Estimated by a model fitted to DFT

Compound  Space group  System  Functional  Remark  Result
monoclinic hafnium oxide  -  Cu_i–Se_O complex  ML-predicted HSE  shallow levels aren't counted  (+2/+1) level's depth below the conduction band minimum 3.46 eV
HfSiO4  I41/amd  F on O's site next to Y on Hf's site  ML-estimated HSE  shallow levels aren't counted  (+1/0) level's depth below the conduction band minimum 7.21 eV
hexagonal boron nitride  -  Lu_B–C_N complex  ML-HSE  shallow levels aren't counted  (+3/+2) level's depth below the conduction band minimum 5.42 eV